Machine-learning estimates, not calculations

According to surrogate r2SCAN+rVV10, LaSn3 (100) on CdUO4 (010) (remark: this method failed a lab check: work of separation) has a work of separation W_sep of 1.47 J/m². At the surrogate r2SCAN+rVV10 level, Ti-terminated Ti2GaC (0001) (211 MAX structure) with a Ce (111) overlayer (remark: this method has passed no lab check, and failed one on pairs that react) shows a work of separation W_sep of 3 J/m². At the surrogate r2SCAN+rVV10 level, CuAlSe2 (101) on rhombohedral BaTiO3 (11-20) shows a work of separation W_sep of 1.23 J/m². At the surrogate r2SCAN+rVV10 level, YPt3 (110) on Cs2HgO2 (110) (remark: this method failed a lab check: work of separation) shows a work of separation W_sep of 1.41 J/m². At the surrogate r2SCAN+rVV10 level, MoSi2 (001) on CaZnF4 (001) (remark: this method failed a lab check: work of separation) shows a work of separation W_sep of 0.69 J/m². According to surrogate r2SCAN+rVV10, P4/mmm Sr2Nb5O9(001) on P63mc KSnAs(10-10) (remark: this method failed a lab check: work of separation) has a work of separation W_sep of 0.75 J/m². According to surrogate r2SCAN+rVV10, P-6m2 ZrTe(11-20) on Pm-3m TmIn3(111) has a work of separation W_sep of 1.48 J/m². According to surrogate r2SCAN+rVV10, LaScO3 (100) (orthorhombic perovskite structure) with a Sr (111) overlayer (remark: this method failed a lab check: a work of adhesion's change between two substrates) has a work of separation W_sep of 0.84 J/m². According to surrogate r2SCAN+rVV10, K2S (111) on RbIO3 (11-20) has a work of separation W_sep of 0.29 J/m². At the surrogate r2SCAN+rVV10 level, HfO2 (−111) (baddeleyite structure) with a CoAl (110) overlayer (remark: this method failed a lab check: a work of adhesion's change between two substrates) shows a work of separation W_sep of 1.25 J/m². According to surrogate r2SCAN+rVV10, NbGa3 (001) on ZnTe (110) (remark: this method failed a lab check: work of separation) has a work of separation W_sep of 1 J/m². According to surrogate r2SCAN+rVV10, Zn (0001) on Hf5Si3 (0001) has a work of separation W_sep of 3 J/m². At the surrogate r2SCAN+rVV10 level, Ni3Si (110) on Ge (111) (remark: this method failed a lab check: work of separation) shows a work of separation W_sep of 3.33 J/m². At the surrogate r2SCAN+rVV10 level, Fm-3m Rh(100) on P63/mmc Be(10-11) shows a work of separation W_sep of 5.37 J/m². At the surrogate r2SCAN+rVV10 level, MgCu2 (111) on CsS (010) (remark: this method failed a lab check: work of separation) shows a work of separation W_sep of 0.93 J/m². According to surrogate r2SCAN+rVV10, P4/mmm NbIr(110) on Fm-3m Cu(110) has a work of separation W_sep of 3.63 J/m². At the surrogate r2SCAN+rVV10 level, BeS (110) on In2O3 (110) shows a work of separation W_sep of 2.25 J/m². At the surrogate r2SCAN+rVV10 level, Pmmn CrSBr(001) on R-3c InF3(11-20) shows a work of separation W_sep of 0.21 J/m². At the surrogate r2SCAN+rVV10 level, Pmmn Cu3Sn(100) on P6/mmm NbAu2(10-10) shows a work of separation W_sep of 3.6 J/m². At the surrogate r2SCAN+rVV10 level, P6/mmm TiB2(10-12) on Pm-3m SrMg(110) shows a work of separation W_sep of 2.17 J/m². At the surrogate r2SCAN+rVV10 level, HfC (110) (rock salt structure) with a Cd (0001) overlayer (remark: this method has passed no lab check, and failed one on pairs that react) shows a work of separation W_sep of 2.51 J/m². At the surrogate r2SCAN+rVV10 level, I4/mmm Pt2Si(100) on Im-3m Fe(100) shows a work of separation W_sep of 3.6 J/m². According to surrogate r2SCAN+rVV10, Hf5Ge3 (10-11) on Zr5Al3C (10-11) has a work of separation W_sep of 4.05 J/m². According to surrogate r2SCAN+rVV10, Rb2PtCl6 (100) on ferroelectric orthorhombic ZrO2 (100) has a work of separation W_sep of 0.31 J/m². At the surrogate r2SCAN+rVV10 level, MgPSe3 (0001) on HfS2 (0001) shows a work of separation W_sep of 0.28 J/m². According to surrogate r2SCAN+rVV10, La(111) on CaO(110) (rock salt structure) (remark: this method failed a lab check: a work of adhesion's change between two substrates) has a work of separation W_sep of 1.68 J/m². According to surrogate r2SCAN+rVV10, TbHg (110) on NdSF (001) (remark: this method failed a lab check: work of separation) has a work of separation W_sep of 1.66 J/m². At the surrogate r2SCAN+rVV10 level, AcH2 (111) on LiPd (10-10) shows a work of separation W_sep of 2.28 J/m². According to surrogate r2SCAN+rVV10, PbF2 (110) on Ge (100) has a work of separation W_sep of 0.47 J/m². According to surrogate r2SCAN+rVV10, Pm-3m KTaO3(110) on Pnma LaScO3(001) has a work of separation W_sep of 2.92 J/m². At the surrogate r2SCAN+rVV10 level, P-6m2 MoC(10-10) on P42/n Ag4SiO4(111) (remark: this method failed a lab check: work of separation) shows a work of separation W_sep of 1.54 J/m². According to surrogate r2SCAN+rVV10, TiRu (100) on Ir (111) has a work of separation W_sep of 5.8 J/m².